Estimates, from a fitted model

Columns: ML-estimated band-gap energy [eV]; ML-estimated θ_D [K]
Sr0.9Nd0.1B6: 1.27 788
Rh2Sb2O7: 1.52 479
Ca3CdRuO6 (R-3c): 1.13 417
Ca3Mn3AlAs5: 1.01 292
CsLaSiS4: 4.03 208
Sr0.8Ca3.2HoB3O10 (Cm): 6.26 478
PIO: 2.88 160
Sr1.5Ba0.5GaTaO6: 4.34 452
Ca2Bi4Sb2Se3O8: 1.18 229
Na4FeSe3: 1.87 225
Ag2SnBi4O8: 2.40 232
Na0.99K0.01La2TaO6: 4.51 369
Ni3Mo2SO11: 2.41 418
Hg2Bi4Cu10O13: 1.68 217
InCuSe1.8S0.2: 0.98 226
KRbHfSe3: 2.03 157
CaCu0.05Mn0.95Ge2O6: 3.31 446
Fe0.2Ni0.8HfO3: 2.98 465
Ca0.85Co0.15Au2S4O16: 2.38 258
LaCuN2 (R-3m): 0.95 381
Bi0.1As0.9I3: 2.16 112
B2W4O11: 1.24 453
Cs2Ge3HgS8: 2.92 177
KHoSe2: 3.17 237